ML-r²SCAN+rVV10 predicts that cubic PbSe(100) with an orthorhombic Ag2SO4(001) overlayer (remark: this method failed a lab check) has a work of separation (WoS) of 0.70 J m⁻².

ML-r²SCAN+rVV10 gives hexagonal MoSe2(0001) with a perovskite Ti3AlC(100) overlayer, coincidence cell 2 (remark: this method failed a lab check) a work of separation (WoS) of 1.08 J m⁻².

ML-r²SCAN+rVV10 gives cubic Li3Sb(100) with a fcc Al(111) overlayer, coincidence cell 4 (remark: this method failed a lab check) a work of separation (WoS) of 0.89 J m⁻².

ML-r²SCAN+rVV10 predicts that tetragonal Ta2Se(001) with a rock-salt NdSb(100) overlayer (remark: this method failed a lab check) has a work of separation (WoS) of 0.49 J m⁻².